# Surrogate-model predictions

We ran ML-r2SCAN on NbB$_{2}$ on ZnTe(001) and found that its interface energy is 1.3 J/m². We ran ML-r²SCAN+rVV10 on YCuS$_{2}$(100) [Pnma]/RbHoO$_{2}$(0001) [R-3m], coincidence cell 2 (remark: this method failed a lab check) and found that its work of separation is 0.2 J/m². When ZnInSbTe in Pm, #6 is calculated with ML-r²SCAN+rVV10 (remark: without LO-TO splitting), the highest zone-center phonon frequency is 195 cm⁻¹. We ran ML-r2SCAN on MgNb$_{2}$Ni$_{9}$ intermetallic in P4/mmm, #123 and found that its plasma frequency is 2.0 eV. When VRuAu intermetallic in Cm, #8 is calculated with ML-r2SCAN, the formation energy is -0.2 eV per atom. We ran ML-r²SCAN with HSE06 band edges on lithium at the cadmium position in magnesium cadmium oxide (MgCd$_{3}$O$_{4}$) in P-43m, #215 (remark: further charges may be stable) and found that its transition level above valence band (0/-1) is 0.7 eV. We ran ML-r²SCAN+rVV10 on Pm-3m BaNbO3(100) on I-42d AgInSe2(110) (remark: this method failed a lab check) and found that its work of separation is 1.1 J/m². We ran ML-r²SCAN+rVV10 with HSE06 band edges on CrCl$_{3}$(0001) [R-3] contacted by TmTl(100) [Pm-3m] (remark: this method failed a lab check; 4f levels left out) and found that its electron barrier is 0.9 eV. We ran ML-HSE06 on RbK2NaI4 in P2/m, monoclinic and found that its predicted band gap is 4.8 eV. We ran ML-r²SCAN+rVV10 on La$_{4}$SnSbTe$_{2}$ in P2/m, #10 and found that its shear modulus is 31 GPa. When the (100) surface plane of calcium platinum germanide (CaPtGe$_{2}$) in P4/nmm, #129 is calculated with ML-r2SCAN, the work function is 3.8 eV. We ran ML-r²SCAN+rVV10 on Rh(HF$_{2}$)$_{3}$(100) in Im-3, #204 and found that its ionization potential is 7.8 eV. We ran ML-r2SCAN on the Cu–Sb antisite pair in BiCu$_{2}$SbSe$_{4}$ in Pmn2$_{1}$, #31 (charge: 0) and found that its energy to exchange two nearby atoms is 1.0 eV. We ran ML-r²SCAN+rVV10 on TbAs(100) [Fm-3m]/NiSi$_{2}$(110) [Fm-3m] (remark: this method failed a lab check) and found that its work of separation is 1.2 J/m². We ran ML-r²SCAN with HSE06 band edges on sulfur at the nitrogen position in Li$_{2}$CN$_{2}$ in I4/mmm, #139 (remark: further charges may be stable) and found that its transition level above valence band (+1/0) is 2.7 eV. We ran ML-r²SCAN and r²SCAN+rVV10 on TcIr$_{3}$Cl$_{8}$F$_{8}$ in Immm, #71 and found that its static dielectric constant is 5.7. We ran ML-r2SCAN on Y3LaAu2 in F-43m and found that its predicted band gap is 0.0 eV. We ran ML-r²SCAN+rVV10 on I4/mmm XeF2(110) on Pnma TiGe(110) (remark: this method failed a lab check) and found that its work of separation is 3.1 J/m². When the junction between GaAs$_{0.25}$Sb$_{0.75}$ and InAs$_{0.25}$P$_{0.75}$, pseudomorphic on InAs(001) is calculated with ML-HSE06 + SOC (remark: this method failed a lab check), the electron barrier from the first layer into the second is -0.3 eV. We ran ML-r2SCAN on barium cobalt iron nitride (Ba$_{4}$CoFeN$_{4}$) in P-1, #2 and found that its formation energy is -0.6 eV per atom. We ran ML-r²SCAN with hybrid band edges on the N$_{2}$O$_{5}$/ML MoS$_{2}$ insulator-semiconductor interface (remark: a learned potential made the glass; this method failed a lab check) and found that its electron barrier is 1.6 eV. We ran ML-r²SCAN+rVV10 on a-B$_{0.48}$N$_{0.4}$Si$_{0.12}$ (2.008 g/cc) (remark: a learned potential made the glass) and found that its formation energy is -0.6 eV/atom. We ran an ML model of a dielectric-dependent hybrid + SOC on β-Al1.25Ga0.75O3/β-Al1.25In0.25Ga0.5O3 on β-Al1.25Ga0.75O3(010) (remark: this method failed a lab check) and found that its electron barrier from the first layer into the second is -0.7 eV. When barium calcium bismuth telluride (Ba$_{2}$Ca$_{2}$Bi$_{2}$Te) in I-42m, #121 is calculated with ML-r²SCAN and r²SCAN+rVV10, the electronic permittivity is 8. We ran ML-r²SCAN+rVV10 on the (010) surface plane of lithium aluminum telluride (LiAl$_{5}$Te$_{8}$) in C2, #5 and found that its surface energy is 0.5 J/m². We ran ML-r²SCAN+rVV10 on amorphous Si46B40Pt14 oxide (remark: a learned potential made the glass) and found that its Young's modulus is 45 GPa. When Sb$_{4}$O(NO$_{3}$)(PO$_{4}$)$_{3}$ in P4mm, #99 is calculated with ML-r²SCAN0, the predicted band gap is 4.8 eV. When amorphous Si34Se61Te5 is calculated with ML-r2SCAN (remark: a learned potential made the glass), the static dielectric constant is 6.1. We ran ML-r2SCAN on Hf$_{5}$Si$_{3}$ on AlP(001) and found that its interface energy is 0.7 J/m². We ran ML-r²SCAN with HSE06 band edges on Nb$_{3}$Se$_{4}$ on Si(110), with segregated La (remark: this method failed a lab check) and found that its electron barrier is 0.3 eV. When silicon at the gallium position in gallium aluminum nitride (Ga$_{3}$AlN$_{4}$) in Cm, #8 (in the growth limit that most favours this defect) is calculated with ML-r²SCAN with HSE06 band edges (remark: further charges may be stable), the formation energy with Fermi level in mid gap is -0.5 eV. When the Zr$_{0.6}$Ho$_{0.4}$O$_{1.8}$/4H-SiC insulator-semiconductor interface is calculated with ML-r²SCAN with hybrid band edges (remark: a learned potential made the glass; this method failed a lab check; 4f levels left out), the electron barrier is 0.3 eV.